Ba2As7Br (I-43m), (100) surface plane
functional: ML-r2SCAN meta-GGA
ionization potential: 4.45 eV

Ti5Ta7C8 (R3m), (11-20) surface plane
functional: ML-r2SCAN meta-GGA
work function: 3.80 eV

NiAu5Zn4 (P4/mmm)
functional: ML-r2SCAN meta-GGA
formation energy: -0.17 eV per atom

Sn(100)–ML Sb2Te3 interface
functional: ML-r²SCAN+rVV10
unrelaxed work of separation: 0.44 J/m²